Machine-learning estimates, not calculations

Formula	Theory	Remark	Result
film of Pmmn Cu₃Ge(100) on P4/mmm TaRu(110)	estimated r²SCAN+rVV10	-	work of separation per unit area 3.59 J m⁻²
film of P4₁2₁2 TeO₂(100) on Fm-3m Na₂S(111)	estimated r²SCAN+rVV10	-	work of separation per unit area 0.92 J m⁻²
film of P4/mbm RbAlF₄(001) on Fd-3m Ge(100)	estimated r²SCAN+rVV10	-	work of separation per unit area 0.12 J m⁻²
film of P6₃/mmc Ta₃AlC₂(0001) on Fm-3m ErSb(100)	estimated r²SCAN+rVV10	-	work of separation per unit area 2.61 J m⁻²
film of P-3m1 Ta₂C(0001) on Cmcm Y₃Ge₄(001)	estimated r²SCAN+rVV10	-	work of separation per unit area 3.63 J m⁻²
K(110)/YSi(010) (CrB structure) interface	estimated r²SCAN+rVV10	this method has passed no lab check, and failed one on pairs that react	interface separation energy 0.56 J m⁻²
Pnma IrSi(010) on Pm-3m YMg(111)	estimated r²SCAN+rVV10	-	work of separation per unit area 3.31 J m⁻²
P-4m2 InGaP2(001) [zincblende (100)] on P-421m BaTe3(001)	estimated r²SCAN+rVV10	-	work of separation per unit area 0.73 J m⁻²